These calculated values have been blurred a little, so none is exact.

In this work, the Em along [1 -1 0] for N migration by the interstitial mechanism in HfZrO4 (Pc, ordered ferroelectric, charge +3) at the approximate DFT (r2SCAN) level is 1.07 eV.
The approximate DFT (r2SCAN) migration barrier in the (0 0 1) plane for Ti-vacancy-assisted migration of Ti-site Pt in hexagonal titanium (#194, hcp) is about 0.89 eV.
We report the approximate DFT (r2SCAN) Em along [1 0 1] for Ti hopping between interstitial positions in monoclinic zirconia (#14, monoclinic, +4 charge state) as about 2.44 eV.
For Pt hopping between interstitial positions in tetragonal titanium dioxide (#136, rutile, +2 charge state), the approximate hybrid DFT (HSE06) Em along [0 0 1] is about 0.7 eV.
Based on approximate DFT (r2SCAN), the barrier to long-range migration in three dimensions for Ni hopping between interstitial positions in cubic cuprous oxide (#224, cuprite, +1 charge state, unpaired electrons: 1) is estimated at about 0.88 eV.
Note that the approximate DFT (r2SCAN) barrier to long-range migration in three dimensions for Ga-vacancy-assisted migration of Ga-site Mg in gallium phosphide (-4 charge state) (remark: The guest and the vacancy have formal charges of one sign, so they may repel, and be kept together only by the definition; In r2SCAN a form with the empty site further from the guest, or the host further rearranged, lies up to 0.3 eV below the lowest compact form; The r2SCAN search in 216 sites also met a path whose top is at only about 1.8 eV) is about 1.9 eV.
